Estimated by a model fitted to DFT

formula & theory & remark & work of separation [J/m²] \\
\hline
Pm-3m TbHg(100) on I4/mcm Ni2B(110) & estimated r2SCAN+rVV10 & - & 4.05 \\
V$_{3}$B$_{4}$(112) on top of Cu(111) & estimated r2SCAN+rVV10 & - & 3.39 \\
Fm-3m Co2MnAl(110) on Fm-3m VN(100) & estimated r2SCAN+rVV10 & - & 2.97 \\
Ta$_{2}$C(10$\bar{1}$0) on top of Sr$_{2}$Si(100) & estimated r2SCAN+rVV10 & this method failed a lab check: work of separation & 2.16 \\
C2/m TiO(201) on P63/mmc Ti2GaN(0001) & estimated r2SCAN+rVV10 & - & 3.09 \\
CrO$_{2}$(110) on top of CaMg$_{2}$N$_{2}$(10$\bar{1}$1) & estimated r2SCAN+rVV10 & this method failed a lab check: work of separation & 1.55 \\
TaTe$_{4}$(110) on top of Pt$_{6}$Si$_{5}$(001) & estimated r2SCAN+rVV10 & - & 1.07 \\
Mo$_{3}$Si(110) on top of LaCuOSe(100) & estimated r2SCAN+rVV10 & this method failed a lab check: work of separation & 2.3 \\